Neural-network predictions for real and hypothetical materials (not simulated directly).

ZrMo2O8 in C2/c, (001) surface, from the bulk band edges; ML-DFT-HSE06; ionization potential (IP) 9.19 eV
MgO (210) surface, from the bulk band edges; ML-DFT-HSE06; ionization potential (IP) 6.24 eV
Al₂CrV₃O₁₂ (100) surface in C2/m, monoclinic, from the bulk band edges; ML-DFT-r2SCAN; ionization potential (IP) 7.71 eV
K2BaTiS5 in P21, (20-1) surface, from the bulk band edges; ML-r2SCAN+rVV10; ionization potential (IP) 3.95 eV
Hg₂Cd₂ZnSe₅ (116) surface in I-4m2, tetragonal, from the bulk band edges; ML-r2SCAN+rVV10; ionization potential (IP) 5.64 eV
H2UTe2O10 in C2/m, (001) surface, from the bulk band edges; ML-DFT-r2SCAN; ionization potential (IP) 8.09 eV
HgCa₃Te₄ (131) surface in Cmmm, orthorhombic, from the bulk band edges; ML-DFT-HSE06; ionization potential (IP) 4.96 eV
LiNiScF₆ (110) surface in P4₂nm, tetragonal, from the bulk band edges; ML-DFT-HSE06; ionization potential (IP) 9.83 eV
Ca₂Ge₃O₈ (31-1) surface in C2/m, monoclinic, from the bulk band edges; ML-DFT-r2SCAN; ionization potential (IP) 7.18 eV
BaInF₃ (001) surface in P-1, triclinic, from the bulk band edges; ML-r2SCAN+U+rVV10; ionization potential (IP) 4.65 eV
Mg₂(BO₃)Br (001) surface in P2₁/c, monoclinic, from the bulk band edges; ML-DFT-HSE06; ionization potential (IP) 8.09 eV
In2GaAlP4 in I-4, (101) surface, from the bulk band edges; ML-r2SCAN+rVV10; ionization potential (IP) 5.35 eV
Sr₃MgO₄ (0001) surface in R-3c, rhombohedral, from the bulk band edges; ML-DFT-r2SCAN; ionization potential (IP) 3.82 eV
Lu₂WO₆ (010) surface in P2₁2₁2₁, orthorhombic, from the bulk band edges; ML-DFT-r2SCAN; ionization potential (IP) 7.76 eV
Li2CeN2 in P-3m1, (0001) surface, from the bulk band edges; ML-DFT-r2SCAN; ionization potential (IP) 2.74 eV
RaTe in Fm-3m, (111) surface, from the bulk band edges; ML-DFT-HSE06; ionization potential (IP) 3.83 eV
KNiF₃ (010) surface in Cmmm, orthorhombic, from the bulk band edges; ML-DFT-HSE06; ionization potential (IP) 6.78 eV
ScHg₂AlS₄ (001) surface in I-42m, tetragonal, from the bulk band edges; ML-DFT-HSE06; ionization potential (IP) 5.99 eV
Cu2GaAlTe4 in I-42m, (001) surface, from the bulk band edges; ML-DFT-HSE06; ionization potential (IP) 4.81 eV
ZrS3 in P21/m, (001) surface, from the bulk band edges; ML-r2SCAN+rVV10; ionization potential (IP) 6.32 eV
In3ScN4 in P2/c, (11-1) surface, from the bulk band edges; ML-DFT-HSE06; ionization potential (IP) 4.93 eV
LaYSb₂Se₆ (11-1) surface in P2₁/c, monoclinic, from the bulk band edges; ML-DFT-HSE06; ionization potential (IP) 5.33 eV
Cr₂Tc₂O₇ (110) surface in P-43m, cubic, from the bulk band edges; ML-DFT-HSE06; ionization potential (IP) 6.14 eV
Bi₂Cu₂O₅ (100) surface in P4₂/m, tetragonal, from the bulk band edges; ML-DFT-HSE06; ionization potential (IP) 5.66 eV
K₂GeSe₃ (010) surface in P-1, triclinic, from the bulk band edges; ML-DFT-HSE06; ionization potential (IP) 4.81 eV
CdAl₃Sb₅ (010) surface in Cc, monoclinic, from the bulk band edges; ML-DFT-r2SCAN; ionization potential (IP) 4.82 eV
BaFeB2O5 in P21/c, (001) surface, from the bulk band edges; ML-DFT-HSE06; ionization potential (IP) 4.40 eV
Sr₇In₄S₁₃ (20-1) surface in C2/c, monoclinic, from the bulk band edges; ML-DFT-HSE06; ionization potential (IP) 5.78 eV
Ca₈PtSi₂O₁₄ (20-1) surface in C2, monoclinic, from the bulk band edges; ML-DFT-HSE06; ionization potential (IP) 5.63 eV
Sc₂PO₅ (110) surface in C2/c, monoclinic, from the bulk band edges; ML-r2SCAN+U; ionization potential (IP) 6.06 eV
CdV₂S₄ (112) surface in I4₁22, tetragonal, from the bulk band edges; ML-DFT-r2SCAN; ionization potential (IP) 5.30 eV
Y2NiSiO6 in P-1, (010) surface, from the bulk band edges; ML-r2SCAN+U; ionization potential (IP) 6.28 eV